1. interface of Al0.125In0.875P with InP0.75As0.25, strained to Ge (110): ML-HSE06+SOC (remark: this method failed a lab check) electron barrier from the first layer into the second -0.3 eV
2. Pt (platinum) [Fm-3m], isolated Rh solute atom: ML-r2SCAN heat of solution from its element -0.2 eV
3. Al4Ga16Ag3B4Ir21 [Cm]: ML-r2SCAN shear modulus 82 GPa
4. K2CaGeSe4 [R3m], (11-20)-oriented surface: ML-r2SCAN surface energy 0.3 J/m²
5. IrTa on an amorphous Al2O3 substrate: ML-r2SCAN (remark: a learned potential made the glass; this method failed a lab check) effective work function 4.1 eV
6. amorphous Si65Al35 oxynitride with 12% N: ML-r2SCAN with HSE06's shift (remark: a learned potential made the glass; this method failed a lab check) predicted Tauc gap 6.0 eV
7. ScZn on an amorphous HfSiO4 substrate: ML-r2SCAN (remark: a learned potential made the glass) unrelaxed work of separation 2.6 J/m²
8. glassy Hf0.53Si0.25P0.22O2.11: ML-r2SCAN+rVV10 (remark: a learned potential made the glass) Young's modulus 88 GPa
9. amorphous Sr65Si35 oxide: ML-r2SCAN (remark: a learned potential made the glass) predicted gap with tail states 3.8 eV
10. ML α-In2Se3 (tetrahedral In down) in contact with HfN(100): ML-r2SCAN+rVV10 unrelaxed work of separation 2.1 J/m²
11. BaTaF7 [Pa-3], Mo on Ta's site: ML-r2SCAN with HSE06 band edges (remark: further charges may be stable) transition level above valence band (+1/0) 4.1 eV
12. V on an amorphous SiO2 substrate: ML-r2SCAN (remark: a learned potential made the glass; this method failed a lab check) effective work function 3.9 eV